monolayer BiOI in contact with In(101)
functional: ML-r²SCAN+rVV10 with HSE06 band edges
remark: this method failed a lab check
Schottky barrier height for electrons: -0.44 eV

In0.125Ga0.875As0.1875Sb0.8125/AlAs0.3125P0.0625Sb0.625 on Al0.125Ga0.875Sb(001)
functional: ML-HSE06 + spin-orbit coupling
remark: this method failed a lab check
valence-band offset (In₀.₁₂₅Ga₀.₈₇₅As₀.₁₈₇₅Sb₀.₈₁₂₅ minus AlAs₀.₃₁₂₅P₀.₀₆₂₅Sb₀.₆₂₅): 0.50 eV

rhombohedral SrNiF₆(11-20) with a tetragonal In(101) overlayer
functional: ML-r²SCAN+rVV10 with HSE06 band edges
remark: this method failed a lab check
Schottky barrier height for electrons: 0.45 eV

SrCd3Zn12Te16 (I-4m2), (110) surface
functional: ML-r²SCAN
γ_surf: 0.29 J m-2

amorphous B₂O₃–TiO₂ (38.9 mol% B₂O₃, 61.1 mol% TiO₂)
functional: ML-r²SCAN with HSE06's shift
remark: a learned potential made the glass; this method failed a lab check
predicted Tauc gap: 4.32 eV

orthorhombic KAuO₂(010) with a cubic YRh₂(100) overlayer
functional: ML-r²SCAN+rVV10 with HSE06 band edges
remark: this method failed a lab check
Schottky barrier height for electrons: 0.55 eV

Ag2In2TeSe3 (C2), Nd on Te's site
functional: ML-r²SCAN+rVV10 with HSE06 band edges
remark: further charges may be stable; 4f levels left out
(−/0) thermodynamic transition level above the valence band edge: 0.71 eV

SiAs4Se8 (F-43m), Al on Si's site
functional: ML-HSE
remark: further charges may be stable
(−/0) thermodynamic transition level above the valence band edge: 0.00 eV

AgTa₀.₇₅Nb₀.₂₅O₃–CaZrO₃ heterointerface on a (001) Ba₀.₅Sr₀.₅TiO₃ substrate
functional: an ML model of a dielectric-dependent hybrid + spin-orbit coupling
remark: this method failed a lab check
valence-band offset (AgTa₀.₇₅Nb₀.₂₅O₃ minus CaZrO₃): 1.07 eV

Rb2Ge2Te5 (C2/c), at 300 K
functional: ML-r²SCAN+rVV10
monoisotopic lattice thermal conductivity: 0.268 W/m·K

Sr₂GeTe₂Se₂ (P2₁/m, monoclinic)
functional: ML-r²SCAN and r²SCAN+rVV10
static dielectric constant κ: 14.8

W2ReRh3 (P2/m), (10-1) surface
functional: ML-r²SCAN
electron work function: 4.63 eV

Al₄C₂TeS(112) (I-4, tetragonal)
functional: ML-r²SCAN
γ_surf: 1.28 J m-2

Mg₁₀In₃Bi₃N₂ (R3, rhombohedral)
functional: ML-r²SCAN+rVV10
bulk modulus K: 53 GPa

hexagonal MoS₂(0001) with an orthorhombic TiGe₂(111) overlayer, coincidence cell 2
functional: ML-r²SCAN+rVV10 with HSE06 band edges
remark: this method failed a lab check
Schottky barrier height for electrons: 0.49 eV

tetragonal LiOH(001)/cubic InSb(110) heterojunction
functional: ML-r²SCAN+rVV10 with HSE06 band edges
valence-band offset (LiOH minus InSb): -1.77 eV

Ba₃LaN(100) (C2/m, monoclinic)
functional: ML-r²SCAN
electron work function: 2.52 eV

Na₂HI (P4/nmm, tetragonal)
functional: ML-evGW0
predicted electronic band gap: 6.36 eV

Ca₃Ge₃PdPb₂O₁₅ (P2₁/c, monoclinic)
functional: ML-r²SCAN and r²SCAN+rVV10
high-frequency dielectric constant ε_∞: 4.61

NaAgSe (P4/nmm, tetragonal)
functional: ML-r²SCAN
ion-clamped dielectric constant (r²SCAN): 6.71

BaS₂O₇ (P-1, triclinic)
functional: ML-r²SCAN
high-frequency dielectric constant ε_∞: 2.29

orthorhombic Ca₂Si(100)/trigonal Zr₅Te₆(10-10) interface
functional: ML-r²SCAN+rVV10
remark: this method failed a lab check
ideal work of separation: 1.28 J m-2

TiPt₃Rh₂Au₁₂ (R3m, rhombohedral)
functional: ML-r²SCAN
Drude plasma frequency: 4.08 eV

Pb(111) on IrSi(011) (MnP structure)
functional: ML-r²SCAN+rVV10
remark: this method failed a lab check
ideal work of separation: 1.55 J m-2

cubic PaAs(100)/hexagonal NbB₂(0001) interface
functional: ML-r²SCAN+rVV10
remark: this method failed a lab check
ideal work of separation: 3.39 J m-2

crystalline Zr₃Sb on Al₂O₃
functional: ML-r²SCAN
remark: a learned potential made the glass
unrelaxed interfacial separation energy per unit area: 2.68 J m-2

(O2)CF6 (R-3)
functional: ML-r²SCAN+rVV10
bulk modulus K: 9.2 GPa

Be₂SeS (P-3, trigonal)
functional: ML-r²SCAN, without spin-orbit coupling, over all directions
CBM effective mass: 0.47 m₀

Pa₂Zn₃Co₇ (P-3m1, trigonal)
functional: ML-r²SCAN
predicted electronic band gap: 0.00 eV

Mg₂BiTaO₆ (C2/m, monoclinic), pair of Bi_Ta and Ta_Bi antisite defects, charge: 0
functional: ML-r²SCAN
formation energy of a pair of neighbouring anti-site defects: 1.78 eV

cubic YZn(100)/hexagonal HfB₂(10-11) interface
functional: ML-r²SCAN+rVV10
remark: this method failed a lab check
ideal work of separation: 3.19 J m-2

Si₀.₂₅Ge₀.₆₅₆₂₅Sn₀.₀₉₃₇₅–AlAs heterointerface on a (001) Ge substrate
functional: ML-HSE06 + spin-orbit coupling
remark: this method failed a lab check
conduction-band offset (AlAs minus Si₀.₂₅Ge₀.₆₅₆₂₅Sn₀.₀₉₃₇₅): -0.09 eV